Within ML-HSE06, a Se vacancy in monoclinic F1 Lu1 O3 Se1 (P21/c) (remark: further charges may be stable) is found to have an ε(+1/0) − E_v of 1.86 eV.

Within ML-r2SCAN, a (3 3 1)-oriented surface of cubic Ga1 Mg2 Rh1 (F-43m) is found to have a surface energy of 0.94 J m-2.

the Si0.28125Ge0.625Sn0.09375–In0.5Al0.5As0.375P0.625 heterointerface, pseudomorphic on AlAs(110) was studied in ML-HSE06+SOC (remark: this method failed a lab check), where its valence band offset ΔE_v (positive if lower in In0.5Al0.5As0.375P0.625) equals 0.97 eV.

tetragonal Rb2 Sn1 Te4 Zn1 (I-42m) was studied in ML-HSEsol, where its estimated band gap equals 1.40 eV.

Within ML-r2SCAN, a (10-11)-oriented surface of rhombohedral Ag3 B3 Hg1 Pd6 (R-3m) is found to have a surface energy of 1.17 J m-2.

the LaSc0.5Al0.5O3–BiScO3 heterointerface, pseudomorphic on CaZr0.75Ti0.25O3(001) was studied in an ML model of a dielectric-dependent hybrid+SOC (remark: this method failed a lab check), where its valence band offset ΔE_v (positive if lower in BiScO3) equals -1.04 eV.

C63H37 glass (ρ = 1.373 g/cm³) was studied in ML-r2SCAN+rVV10 (remark: a learned potential made the glass), where its elastic modulus (E) equals 50.0 GPa.

Within ML-HSE06 with spin-orbit coupling where it matters, averaged at 300 K, over all directions, orthorhombic Be1 Te3 Zn2 (Cmc21) (carriers: holes) is found to have an average hole effective mass (HSE06) of 0.48 mₑ.